Surrogate-model predictions

diamond cubic Si in Fd-3m, complex of an interstitial Na atom and the Te-on-Si substitution at nearest-neighbour separation | surrogate HSE06 (remark: shallow levels aren't counted) | (+2/+1) level measured from the valence band maximum 0.36 eV
zinc-blende CdTe in F-43m, nearest-neighbor pair of a Ca atom occupying a Cd site and a C_Te substitution | estimated HSE06 | binding energy (positive if they attract) (between neutral defects) 0.5 eV